At the ML-HSE06 level, AsBSi [Imm2] shows a predicted band gap of 0.94 eV.